| compound | method | remark | result |
|---|---|---|---|
| Mo(110) on ZnO(10−10) (wurtzite structure) | ML-r²SCAN+rVV10 with HSE06 band edges | - | Ec − EF at the interface -0.2 eV |
| SrHf0.5Ge0.5O3/SrHfO3 on SrSnO3(001) | an ML model of a dielectric-dependent hybrid with spin–orbit coupling | this method failed a lab check | electron barrier from SrHf0.5Ge0.5O3 into SrHfO3 -0.4 eV |